compound  functional  remark  electron barrier from the first layer into the second [eV]
In0.0625Al0.0625Ga0.875Sb/Al0.75Ga0.25Sb on InP(001)  ML-HSE06 + spin-orbit coupling  this method failed a lab check  0.00
Al0.0625Ga0.9375As0.5625Sb0.4375/In0.0625Al0.3125Ga0.625As, (110) orientation, at the in-plane lattice constant of GaAs0.25P0.75  ML-HSE06 + spin-orbit coupling  this method failed a lab check  0.21
ZnTe0.3125Se0.6875/In0.0625Al0.9375P0.5625Sb0.4375, (001) orientation, at the in-plane lattice constant of GaAs  ML-HSE06 + spin-orbit coupling  this method failed a lab check  -0.13
Cd0.4375Zn0.5625Se/In0.5625Al0.4375As0.5625P0.4375, (110) orientation, at the in-plane lattice constant of InP  ML-HSE06 + spin-orbit coupling  this method failed a lab check  0.36
Ga0.1875In0.8125As/GaAs0.3125P0.1875Sb0.5, (001) orientation, at the in-plane lattice constant of InP  ML-HSE06 + spin-orbit coupling  this method failed a lab check  0.68
Ge0.3125Si0.6875/Ge0.28125Si0.71875, (001) orientation, at the in-plane lattice constant of GaAs  ML-HSE06 + spin-orbit coupling  this method failed a lab check  -0.02
GaAs/AlAs0.5P0.5 on In0.125Ga0.875As(001)  ML-HSE06 + spin-orbit coupling  this method failed a lab check  -0.08
In0.375Al0.4375Ga0.1875As/Al0.625Ga0.375As0.125Sb0.875, (001) orientation, at the in-plane lattice constant of InAs  ML-HSE06 + spin-orbit coupling  this method failed a lab check  0.84